Output of a DFT surrogate for real and hypothetical materials (not first-principles results).

According to ML-r²SCAN, Cu4Hg10La3Sr in Pm has a ν of 0.369.
According to ML-r²SCAN, Al4W5 in P63/mcm has a ν of 0.298.
According to ML-r²SCAN, RuSb in Pnma has a ν of 0.321.
According to ML-r²SCAN, Ag3InSc in Cmcm has a ν of 0.359.